crystal	space group	system	method	remark	result
InGaP2	R3m	Mg on Ga's site	ML-r2SCAN with HSE06 band edges	further charges may be stable	(0/1-) defect level above the top of the valence band 0.0 eV
Ni(001) on top of Nb2O5(100)	-	-	ML-r2SCAN+rVV10	this method failed a lab check	reversible work per unit area to separate the interface into two free surfaces 1.6 J/m²